Learned estimates of DFT results for known or invented materials:

ML-r²SCAN run on ScCd14Sn3 in P-62m, no. 189 finished: smallest principal Drude plasma energy ħω_p = 4.11 eV
ML-r²SCAN run on La3Mg2Al in P-3m1, no. 164 finished: smallest principal Drude plasma energy ħω_p = 2.38 eV
ML-r²SCAN run on Ca3Ag3SiP2 in P-62m, no. 189 finished: smallest principal Drude plasma energy ħω_p = 2.10 eV
ML-r²SCAN+rVV10 run on ordered Ba0.75Ca0.25Ga2Se in P-3m1, no. 164 finished: smallest principal Drude plasma energy ħω_p = 0.70 eV
ML-r²SCAN+rVV10 run on Sc4GeAs2Se in P2/m, no. 10 finished: smallest principal Drude plasma energy ħω_p = 2.30 eV
ML-r²SCAN run on CePtSn in Pnma, no. 62 finished: smallest principal Drude plasma energy ħω_p = 1.91 eV
ML-r²SCAN+rVV10 run on KNaV5 in Pmna, no. 53 finished: smallest principal Drude plasma energy ħω_p = 0.95 eV
ML-r²SCAN run on Ca4Al2Sb5 in P2/m, no. 10 finished: smallest principal Drude plasma energy ħω_p = 1.49 eV
ML-r²SCAN run on Ta5Sn3N in P6_3/mcm, no. 193 finished: smallest principal Drude plasma energy ħω_p = 2.57 eV
ML-r²SCAN run on ordered La3NTe1.5S0.5 in C2/m, no. 12 finished: smallest principal Drude plasma energy ħω_p = 1.38 eV
ML-r²SCAN run on Zr6Bi2H2RuPt3 in Cc, no. 9 finished: smallest principal Drude plasma energy ħω_p = 1.39 eV
ML-r²SCAN run on GdRuBe2B2 in Pbam, no. 55 finished: smallest principal Drude plasma energy ħω_p = 2.68 eV
ML-r²SCAN run on CaTb5Se6 in P4_222, no. 93 finished: smallest principal Drude plasma energy ħω_p = 4.34 eV
ML-r²SCAN run on Mn2C9Sn in P4/mmm, no. 123 finished: smallest principal Drude plasma energy ħω_p = 1.48 eV
ML-r²SCAN run on SnAgIn5 in P4/mmm, no. 123 finished: smallest principal Drude plasma energy ħω_p = 7.24 eV
ML-r²SCAN run on ScCoNi in Imma finished: smallest principal Drude plasma energy ħω_p = 3.32 eV
ML-r²SCAN run on La3AuZn in C2/m, no. 12 finished: smallest principal Drude plasma energy ħω_p = 2.18 eV
ML-r²SCAN run on TaTiPt6 in P4/mmm, no. 123 finished: smallest principal Drude plasma energy ħω_p = 2.77 eV
ML-r²SCAN run on FePt6Cu in Fm-3m, no. 225 finished: smallest principal Drude plasma energy ħω_p = 5.73 eV
ML-r²SCAN run on BaPdCuSn2 in P4/nmm, no. 129 finished: smallest principal Drude plasma energy ħω_p = 3.55 eV
ML-r²SCAN run on In5Al in Cmmm finished: smallest principal Drude plasma energy ħω_p = 9.05 eV
ML-r²SCAN run on Pt3Zn2Al in P-3m1, no. 164 finished: smallest principal Drude plasma energy ħω_p = 7.18 eV
ML-r²SCAN run on Zr4PtMg3 in P4/mmm, no. 123 finished: smallest principal Drude plasma energy ħω_p = 2.35 eV
ML-r²SCAN run on MgAl5 in Cmmm, no. 65 finished: smallest principal Drude plasma energy ħω_p = 9.40 eV
ML-r²SCAN run on Sc2Ca3IrSi4 in P-4m2, no. 115 finished: smallest principal Drude plasma energy ħω_p = 1.40 eV
ML-r²SCAN run on Zn7Fe8NiPt4 in Ama2, no. 40 finished: smallest principal Drude plasma energy ħω_p = 4.34 eV
ML-r²SCAN run on HfGa16Cu2Ge6Rh6 in Cmmm, no. 65 finished: smallest principal Drude plasma energy ħω_p = 2.39 eV
ML-r²SCAN run on MoReB4 in Pmma, no. 51 finished: smallest principal Drude plasma energy ħω_p = 3.59 eV
ML-r²SCAN run on Nb5Pt in Cmmm, no. 65 finished: smallest principal Drude plasma energy ħω_p = 4.40 eV
ML-r²SCAN+rVV10 run on Ba3Sb3As4 in R3, no. 146 finished: smallest principal Drude plasma energy ħω_p = 1.15 eV
ML-r²SCAN run on Y3Zr3AgZn2 in P-62m finished: smallest principal Drude plasma energy ħω_p = 1.69 eV
ML-r²SCAN run on La3NiGa3In2 in P-62m, no. 189 finished: smallest principal Drude plasma energy ħω_p = 2.28 eV